crystal & symmetry & case & theory & remark & result \\
\hline
TaC(100)/1L-SnS contact & - & - & ML-r²SCAN+rVV10 & - & rigid work of separation 0.83 J/m^2 \\
Mg$_2$BeTe$_3$ & I4/mmm, #139 & tellurium on the beryllium site & ML-r²SCAN+rVV10 with HSE06 band edges & further charges may be stable & acceptor level (0/-1) above E$_v$ 0.88 eV \\
amorphous tantalum silicon barium zirconium oxynitride (Ta$_{0.53}$Si$_{0.21}$Ba$_{0.17}$Zr$_{0.09}$O$_{1.472}$N$_{0.415}$) & - & - & ML-r²SCAN with HSE06's shift & a learned potential made the glass; this method failed a lab check & estimated Tauc band gap 3.82 eV \\
Rb$_2$MnSe$_2$ & Ibam, #72 & - & ML-HSE06 & - & ion-clamped dielectric constant 3.76 \\
Tl3Y3NpS8 & R-3m & - & ML-r²SCAN+rVV10 & - & hole effective mass m$_h$* 0.87 m_0 \\
Sn$_{15}$Te$_2$SeS$_{12}$ & P$\bar{1}$, #2 & (001) face, from the bulk band edges & ML-HSE06 & - & ionization energy 4.75 eV \\
a-SiO$_2$/a-HfO$_2$ interface with La–Cs oxide interlayer (cation ratio 75:25) & - & - & ML-r2SCAN & a learned potential made the glass; this method failed a lab check; the HfO2 is largely crystalline & threshold voltage shift -0.960 V \\
CaMoF$_6$ & R$\bar{3}$, #148 & - & ML-r²SCAN+U and HSE06 & - & static relative permittivity 5.33 \\
RuSc gate electrode on SiO$_2$ & - & - & ML-r2SCAN & a learned potential made the glass & unrelaxed work of adhesion 2.63 J/m^2 \\
TiW$_3$N$_4$ & C2, #5 & - & ML-r²SCAN, quasi-harmonic to first order & - & average linear CTE at 300 K (r2SCAN) 4.8 ppm/K \\
K$_3$Ca$_2$ZnF$_9$ & P2, #3 & - & ML-r2SCAN & - & electron band mass 0.61 m_0 \\
Sn(100)/shcherbinaite-type V$_2$O$_5$(001) stack & - & - & ML-r²SCAN+rVV10 with HSE06 band edges & - & φ$_{Bn}$ 0.49 eV \\
Hf$_2$Mg$_9$Sc$_4$Ir$_9$ & P$\bar{3}$m1, #164 & neutral missing scandium atom, Sc-rich regime & ML-r2SCAN & - & energy of formation 3.39 eV \\
amorphous zirconium calcium oxynitride (Zr$_{0.96}$Ca$_{0.04}$O$_{1.238}$N$_{0.481}$) & - & - & ML-r2SCAN & a learned potential made the glass & low-frequency dielectric constant 27.1 \\
TlRe$_3$Se$_4$Cl$_2$ & P$\bar{1}$, #2 & hydrogen at an interstitial site, at the defect's most favorable μ limit & ML-r²SCAN+rVV10 with HSE06 band edges & further charges may be stable & formation energy ΔE$_f$ with the Fermi level at the center of the bandgap 1.61 eV \\
AuMnO$_2$ & R$\bar{3}$m, #166 & - & ML-r2SCAN & - & Tr(κ$_L$)/3 of the isotopically pure material at 300 K (BTE, r2SCAN functional) 30.6 W/(m K) \\
Al(001)/SiO$_2$(110) (rutile type) stack & - & - & ML-r²SCAN+rVV10 with HSE06 band edges & - & φ$_{Bn}$ 3.14 eV \\
Tl$_2$TiW$_2$Se$_6$ & P$\bar{6}$2m, #189 & - & ML-r²SCAN+rVV10 & - & E$_f$ -0.71 eV per atom \\
Ru$_3$Sr gate electrode on HfO$_2$, interfacial oxygen 4.5 nm⁻² & - & - & ML-r2SCAN & a learned potential made the glass & unrelaxed work of adhesion 2.76 J/m^2 \\
GaAs$_{0.25}$P$_{0.75}$/Al$_{0.9375}$Ga$_{0.0625}$As interface (substrate: Al$_{0.3125}$Ga$_{0.6875}$As(001)) & - & - & ML-HSE06+SOC & this method failed a lab check & CBO (Al$_{0.9375}$Ga$_{0.0625}$As relative to GaAs$_{0.25}$P$_{0.75}$) 0.00 eV \\
FeZn$_3$ & Pmmn, #59 & - & ML-r2SCAN & - & Drude plasma frequency 4.00 eV \\
cubic YIr$_2$(111) deposited on cubic Cu(110) & - & - & ML-r²SCAN+rVV10 & this method failed a lab check & interface separation energy 3.58 J/m^2 \\
Ag$_4$As$_3$ & C2/m, #12 & As_Ag + Ag_As antisite pair, charge: 0 & ML-r2SCAN & - & formation energy of a close antisite pair 1.11 eV \\
N2H3Cl3 & P21/c & - & ML-r²SCAN+rVV10 & - & hole effective mass m$_h$* 2.99 m_0 \\